Approximate values: calculated results with some random noise added.

If approximate DFT (r2SCAN) is used for interstitial hydrogen complexed with a nitrogen-for-oxygen substitution in rutile GeO2, the resulting binding energy of the complex (N_O′ + H_i^• → (N_O-H_i)^×, > 0 is attractive) is about 1.89 eV.
For the valence-band offset (Al0.1875Ga0.8125Sb minus AlSb) of the AlxGa1−xSb (x = 0.1875)/AlSb heterojunction (substrate: AlSb(001)), approximate HSE06 + spin-orbit coupling yields 0.63 eV.
Estimated Em (3D, upper bound) for diffusion of lanthanum-site silicon via lanthanum vacancies in hexagonal La2O3 (P-3m1, No. 164, doubly negative) (remark: The lowest form's or the saddle's largest moves, in the smaller cell and then in HSE06, add up to over 0.8 Å, so HSE06's value is less sure) (approximate DFT (r2SCAN)): about 3.3 eV.
As for a silicon-for-indium substitution complexed with a carbon-for-oxygen substitution in bixbyite In2O3 (Ia-3, No. 206) (remark: C_O–Si_In(+3) has rearranged away from the named sites), the binding energy of the complex (neutral defects, > 0 is attractive) with approximate hybrid DFT (HSE06) comes out at about 1.41 eV.
In approximate hybrid DFT (HSE06), the ΔEm for 3D migration associated with interstitial boron (B_i) diffusion in MgO (singly negative, unpaired electrons: 2) is 2.94 eV.
For the (−1/−2) defect level above the top of the valence band of a missing oxygen atom in ZrSiO4 (I41/amd, No. 141), approximate PBE0 yields about 6.35 eV.
For interstitial arsenic (As_i) diffusion in zircon-type HfSiO4 (I41/amd, No. 141, singly negative), the approximate DFT (r2SCAN) migration energy barrier along the [0 0 1] direction is about 0.8 eV.
The approximate DFT (r2SCAN) number for the peak energy of the highest guest-atom jump of diffusion of rhodium-site tungsten via rhodium vacancies in Rh is about 2.36 eV.
